Neural-network predictions for materials that may not exist (not simulated directly).

We ran ML-r2SCAN+rVV10 with HSE06 band edges on P63/mmc Ru(0001) on Fm-3m SrS(100) (remark: this method failed a lab check) and found that its electron barrier is 0.64 eV. When P6_3/mmc Ta2GaC (0001)/R-3m KErTe2 (10-14) is calculated with ML-r2SCAN+rVV10 with HSE06 band edges (remark: this method failed a lab check; 4f levels left out), the electron barrier is 0.27 eV. We ran ML-r2SCAN+rVV10 with HSE06 band edges on Fm-3m LaBi (100)/Cmc2_1 BaMgF4 (010) (remark: this method failed a lab check) and found that its electron barrier is 2.13 eV. We ran ML-r2SCAN+rVV10 with HSE06 band edges on P6_3/mmc Hf (0001)/P4_2/mnm SnO2 (110), fit 2 (remark: this method failed a lab check) and found that its electron barrier is -0.66 eV. We ran ML-r2SCAN+rVV10 with HSE06 band edges on P6_3/mmc Re (10-10)/Cmc2_1 Bi2SiO5 (110) (remark: this method failed a lab check) and found that its electron barrier is 1.01 eV. When Fm-3m Au (100)/P6_3/mmc MoTe2 (0001) is calculated with ML-r2SCAN+rVV10 with HSE06 band edges (remark: this method failed a lab check), the electron barrier is 0.43 eV. We ran ML-r2SCAN+rVV10 with HSE06 band edges on P63/mmc Ti2AlN(0001) on Pnma MoO3(100) (remark: this method failed a lab check) and found that its electron barrier is 0.19 eV. When P6_3/mmc PdTe (0001)/P6_3/mmc Al5C3N (0001) is calculated with ML-r2SCAN+rVV10 with HSE06 band edges (remark: this method failed a lab check), the electron barrier is 1.38 eV. We ran ML-r2SCAN+rVV10 with HSE06 band edges on I4/mmm Gd2BiO2(001) on R-3c Al2O3(01-12) (remark: this method failed a lab check; 4f levels left out) and found that its electron barrier is 3.52 eV. When Pnnm PtGe2 (010)/R-3c In5Cl9 (01-12), fit 2 is calculated with ML-r2SCAN+rVV10 with HSE06 band edges (remark: this method failed a lab check), the electron barrier is 0.90 eV. We ran ML-r2SCAN+rVV10 with HSE06 band edges on P6_3/mmc Be (0001)/P6_3/mmc BN (0001) (remark: this method failed a lab check) and found that its electron barrier is 3.88 eV. We ran ML-r2SCAN+rVV10 with HSE06 band edges on I4/mmm WSi2(101) on I41/amd YVO4(100) (remark: this method failed a lab check) and found that its electron barrier is 0.37 eV. We ran ML-r2SCAN+rVV10 with HSE06 band edges on Fm-3m ZrB12 (100)/P6_3/mmc MnTe (10-12) (remark: this method failed a lab check) and found that its electron barrier is 0.81 eV. We ran ML-r2SCAN+rVV10 with HSE06 band edges on P41212 Ti5Si4(001) on R3c LiTaO3(11-20) (remark: this method failed a lab check) and found that its electron barrier is 0.84 eV. When Im-3m W(110) on Fd-3m ZnGa2O4(100) is calculated with ML-r2SCAN+rVV10 with HSE06 band edges (remark: this method failed a lab check), the electron barrier is 0.54 eV. When P2_13 PtAl (110)/Pna2_1 MgSiN2 (010) is calculated with ML-r2SCAN+rVV10 with HSE06 band edges (remark: this method failed a lab check), the electron barrier is 3.05 eV. When Pm-3m YAg (100)/Cm InGa3N4 (010) [wurtzite (11-20)] is calculated with ML-r2SCAN+rVV10 with HSE06 band edges (remark: this method failed a lab check), the electron barrier is 0.28 eV. We ran ML-r2SCAN+rVV10 with HSE06 band edges on Ccce AuSn4(001) on P-4m2 Si3Ge(210) [diamond structure (310)] (remark: this method failed a lab check) and found that its electron barrier is 0.54 eV. We ran ML-r2SCAN+rVV10 with HSE06 band edges on C2/c Cu6Sn5 (001)/F-43m GaSb (111)A, fit 2 (remark: this method failed a lab check) and found that its electron barrier is 0.57 eV. When P6/mmm LaGa2 (10-12)/Pnma Rb2ZnCl4 (001) is calculated with ML-r2SCAN+rVV10 with HSE06 band edges (remark: this method failed a lab check), the electron barrier is 0.46 eV. When R-3m Y2C (0001)/Pnma Na2S5 (110) is calculated with ML-r2SCAN+rVV10 with HSE06 band edges (remark: this method failed a lab check), the electron barrier is 1.17 eV. We ran ML-r2SCAN+rVV10 with HSE06 band edges on C2/m TaSb2 (10-1)/Fd-3m CoAl2O4 (110), fit 2 (remark: this method failed a lab check) and found that its electron barrier is 2.62 eV. When Pm-3m SrTl (110)/C2/c Y2SiO5 (11-1) is calculated with ML-r2SCAN+rVV10 with HSE06 band edges (remark: this method failed a lab check), the electron barrier is 1.49 eV. When P4_2/mnm RuO2 (101)/P-42m AgIn5Se8 (001) is calculated with ML-r2SCAN+rVV10 with HSE06 band edges (remark: this method failed a lab check), the electron barrier is 0.25 eV. We ran ML-r2SCAN+rVV10 with HSE06 band edges on Fm-3m AcH2 (111)/Cmcm Sr3Sn2O7 (100), fit 2 (remark: this method failed a lab check) and found that its electron barrier is -0.07 eV. We ran ML-r2SCAN+rVV10 with HSE06 band edges on P4/mmm TiAl (110)/P4_2/mnm SnO2 (100), fit 2 (remark: this method failed a lab check) and found that its electron barrier is -0.60 eV. When P213 CoSi(111) on P-3m1 CaMg2N2(0001) is calculated with ML-r2SCAN+rVV10 with HSE06 band edges (remark: this method failed a lab check), the electron barrier is 1.97 eV. When Fm-3m Ag(111) on P4/nmm LaOCl(001) is calculated with ML-r2SCAN+rVV10 with HSE06 band edges (remark: this method failed a lab check), the electron barrier is 1.53 eV. When P6_3/mmc Zn (10-10)/R-3 CaPtF6 (11-20) is calculated with ML-r2SCAN+rVV10 with HSE06 band edges (remark: this method failed a lab check), the electron barrier is 1.01 eV. When Fm-3m TiC (100)/Pnma YF3 (111) is calculated with ML-r2SCAN+rVV10 with HSE06 band edges (remark: this method failed a lab check), the electron barrier is 4.04 eV. We ran ML-r2SCAN+rVV10 with HSE06 band edges on Fm-3m CoSi2 (110)/P-4m2 Si3Ge (110) [diamond structure (100)], fit 2 (remark: this method failed a lab check) and found that its electron barrier is 0.41 eV. When P4/nmm TaMoN (001)/I-42m Zr3GeO8 (001), fit 2 is calculated with ML-r2SCAN+rVV10 with HSE06 band edges (remark: this method failed a lab check), the electron barrier is 1.21 eV.